# Estimates from a network trained on simulations for possibly hypothetical materials (not first-principles results)

When orthorhombic CoCrLi2Se4 (space group #72) is calculated with ML-DFT (r2SCAN), the distance to the next valence band of its spin is 0.040 eV.
When KNaMnI4 (space group P21/m) is calculated with ML-r2SCAN+U+rVV10, the distance to the next valence band of its spin is 0.019 eV.
When monoclinic Mo4O15Y2 (space group #14) is calculated with ML-r2SCAN+U, the distance to the next valence band of its spin is 0.000 eV.
When CdAuNiO4 (space group P-1) is calculated with ML-r2SCAN+U, the distance to the next valence band of its spin is 0.178 eV.
We ran ML-DFT (r2SCAN) on orthorhombic CsCuO4V (space group #74) and found that its distance to the next valence band of its spin is 0.019 eV.
When trigonal I6KNaOs (space group #149) is calculated with ML-r2SCAN+rVV10, the distance to the next valence band of its spin is 0.186 eV.
We ran ML-DFT (r2SCAN) on TaCuSbO6 (space group C2/c) and found that its distance to the next valence band of its spin is 0.004 eV.
We ran ML-r2SCAN+U on monoclinic F6InMoZn (space group #5) and found that its distance to the next valence band of its spin is 0.307 eV.